According to ML-r²SCAN, the ScFe$_{2}$/ZnO(000-1) metal-semiconductor junction has an interface energy of -3.67 J/m².
At the ML-r2SCAN+rVV10 level, B$_{13}$H$_{10}$Br$_{2}$I$_{2}$O (space group C2/c, no. 15) shows a hole mass of 5.6 m_e.
According to ML-r2SCAN+rVV10, SrLaBi$_{2}$ (space group C2/m, no. 12) has a formation energy of -1.07 eV per atom.
At the ML-r²SCAN level, a neutral In vacancy ($\mathrm{V_{In}}$) in InGa$_{7}$As$_{4}$P$_{4}$ (space group Cmmm, no. 65) (In-rich) shows a formation energy of 3.27 eV.
At the ML-r²SCAN level, BaNbSbO6 (space group P-31c) (remark: without LO-TO splitting) shows a highest zone-center phonon frequency of 704 cm⁻¹.
At the ML-r²SCAN level, the (123) surface of Zr3AlC4 (space group Immm) shows a work function of 3.81 eV.
At the ML-r²SCAN level, the (101) surface plane of nisbite (nickel diantimonide) shows a surface energy of 0.66 J/m².
At the ML-r2SCAN+rVV10 level, YSi2 (space group P1) shows a shear modulus of 44.6 GPa.
At the ML-r²SCAN level, NbFeRuAl (space group P4$_{2}$/nmc, no. 137) shows a mean electron effective mass of 0.37 electron masses.
At the ML-r2SCAN with HSE06 band edges level, a vanadium interstitial in Cu$_{3}$VS$_{4}$ (space group P-43m, no. 215) (in the growth environment that most promotes this defect) (remark: further charges may be stable) shows a formation energy with Fermi level in mid gap of 2.34 eV.
According to ML-r2SCAN+rVV10 with HSE06 band edges, Ni(001) on InTaO4(010) (wolframite structure) has an electron barrier of 1.78 eV.
At the ML-r2SCAN+rVV10 level, monolayer PtSe$_{2}$ on a Fe(100) electrode shows a unrelaxed work of separation of 2.42 J/m².
According to an ML model of a dielectric-dependent hybrid + SOC, the junction between La$_{x}$Bi$_{1-x}$InO$_{3}$ (x = 0.5) and NaTa$_{x}$Nb$_{1-x}$O$_{3}$ (x = 0.5), pseudomorphic on Ba$_{0.5}$Sr$_{0.5}$Sn$_{0.25}$Ti$_{0.75}$O$_{3}$(001) (remark: this method failed a lab check) has a hole barrier from the first layer into the second of 0.71 eV.
According to ML-r2SCAN and r2SCAN+rVV10, ordered CsI$_{0.25}$Cl$_{0.75}$ (space group Cmmm, no. 65) has a static dielectric constant of 5.13.
According to ML-r2SCAN+rVV10, a film of cubic Ge(110) on monoclinic Lu$_{2}$SiO$_{5}$(10-1) (remark: this method failed a lab check) has a work of separation of 0.86 J/m².
According to ML-r²SCAN, the CaHfGe$_{2}$(110) surface (space group P2$_{1}$/m, no. 11) has a work function of 3.45 eV.
At the ML-HSE06 + SOC level, the junction between Cd$_{0.5}$Mg$_{0.5}$S$_{0.5}$Se$_{0.5}$ and In$_{x}$Ga$_{1-x}$P (x = 0.875), pseudomorphic on InP(001) (remark: this method failed a lab check) shows an electron barrier from the first layer into the second of -0.22 eV.
According to ML-r²SCAN, Sn$_{2}$OSi$_{5}$ (space group Amm2, no. 38) has a predicted band gap of 0.00 eV.
According to ML-r²SCAN, largely disordered ZnSc/HfO$_{2}$, with 4.5 interfacial O atoms per nm² (remark: a learned potential made the glass; this method failed a lab check) has an effective work function of 3.52 eV.
At the ML-RPBE level, the ScAu$_{12}$Sn$_{3}$(100) surface (space group P4/mmm, no. 123) shows an adsorption energy of N by RPBE of 1.01 eV.
According to ML-r2SCAN+rVV10 with HSE06 band edges, Ta(110) on CaTiO3(100) (orthorhombic perovskite structure) has an electron barrier of 0.01 eV.
At the ML-HSE level, Na$_{3}$Bi$_{2}$O$_{6}$ (space group I-4m2, no. 119) shows a predicted band gap of 0.00 eV.
At the ML-r²SCAN level, a single gallium impurity atom in elemental ruthenium (space group P6$_{3}$/mmc, no. 194) shows a heat of solution from its element of -0.06 eV.
At the ML-r²SCAN level, an amorphous SiO$_{2}$/HfO$_{2}$ gate stack with 50% Ba–50% V oxide dipole layer (remark: a learned potential made the glass; this method failed a lab check; the HfO2 is largely crystalline) shows a threshold shift of -0.775 V.
At the ML-HSE06 + SOC level, the junction between GaP$_{1-x}$Sb$_{x}$ (x = 0.5625) and In$_{x}$Ga$_{1-x}$Sb (x = 0.4375), pseudomorphic on In$_{0.4375}$Al$_{0.5625}$As$_{0.5}$P$_{0.5}$(001) (remark: this method failed a lab check) shows a hole barrier from the first layer into the second of -0.75 eV.
According to ML-r²SCAN, Cs$_{2}$Si$_{3}$Ge$_{3}$H$_{2}$S$_{7}$O$_{7}$ (space group P2$_{1}$2$_{1}$2$_{1}$, no. 19) has a static dielectric constant of 5.95.
According to ML-HSE, interstitial O in NAsO4 (space group P3121) (remark: further charges may be stable) has a transition level above valence band (+1/0) of 1.45 eV.
According to ML-r²SCAN, (Ta$_{2}$O$_{5}$)$_{0.724}$(ZrO$_{2}$)$_{0.172}$(TiO$_{2}$)$_{0.103}$ glass (remark: a learned potential made the glass) has a static dielectric constant of 19.8.
According to ML-r²SCAN, Lu$_{6}$InSb$_{2}$ (space group P-62m, no. 189) has a plasma frequency of 2.17 eV.
At the ML-DD-RSH-CAM with spin-orbit coupling level, Li$_{2}$ZnSnTe$_{2}$Se$_{2}$ (space group I-42m, no. 121) shows a predicted band gap of 1.96 eV.
According to ML-r2SCAN+rVV10 with HSE06 band edges, Pm-3m TaIr3(110) on Pna21 LiB3O5(100) (remark: this method failed a lab check) has an electron barrier of 3.50 eV.
According to ML-HSE06, on the structure from r2SCAN+U, ZnCdSi$_{2}$O$_{6}$ (space group C2/c, no. 15) has an electronic permittivity of 2.98.